Machine-learning estimates, not calculations

[estimated HSE06] 3C-SiC, C-site S complexed with C-site Sb: pairing energy for (S_C–Sb_C)[+] formed from S_C[2+] + Sb_C[+] + 2 e⁻ (positive means attraction) = -0.6 eV
[ML-estimated HSE06] β-Si3N4, Si-site B complexed with Si-site Fe (remark: shallow levels aren't counted): (+/0) CTL above the VBM = 0.23 eV
[ML-HSE06] baddeleyite-type HfO2, Hf-site Nb complexed with Hf-site Ta (remark: shallow levels aren't counted): (-/2-) CTL above the VBM = 5.38 eV
[ML-predicted HSE06] β-Ga2O3 [C2/m], Ga-site Zn complexed with a vanadium interstitial: pairing energy for Fermi energy at mid-gap (positive means attraction) = 1.56 eV
[ML-estimated HSE06] monoclinic ZrO2 [P21/c], B on Zr's site next to Si on Zr's site: pairing energy for (B_Zr–Si_Zr)[3+] formed from B_Zr[2+] + Si_Zr[+] (positive means attraction) = 0.76 eV
[ML-estimated HSE06] GaN, Ga-site Si complexed with a N vacancy: pairing energy for (Si_Ga–V_N)[0] formed from Si_Ga[+] + V_N[-] (positive means attraction) = 0.29 eV
[surrogate HSE06] low quartz (SiO2), Si-site Hf complexed with O-site Se: pairing energy for (Hf_Si–Se_O)[3+] formed from Hf_Si[0] + Se_O[2+] + h⁺ (positive means attraction) = 2.22 eV